Neural-network predictions (not first-principles results):

According to ML-r²SCAN, CoIn3 on 6H-SiC(0001) has a specific interfacial energy of 1.57 J/m2.
According to ML-r²SCAN, GaAs(110) with a PtTe2 overlayer has a specific interfacial energy of 0.64 J/m2.
At the ML-r²SCAN level, Si(110) with an YNi3 overlayer shows a specific interfacial energy of -0.53 J/m2.
At the ML-r²SCAN level, AlGaAs2(001) with a Ni5Ga3 overlayer shows a specific interfacial energy of 1.10 J/m2.
At the ML-r²SCAN level, ZnO(10-10) with a WIr3 overlayer shows a specific interfacial energy of 2.47 J/m2.
According to ML-r²SCAN, H-terminated diamond(110) with an Os overlayer has a specific interfacial energy of 2.65 J/m2.
At the ML-r²SCAN level, AlAs(110) with a TiN overlayer shows a specific interfacial energy of 1.90 J/m2.
According to ML-r²SCAN, ZnS(001) with a PdSn3 overlayer has a specific interfacial energy of 0.72 J/m2.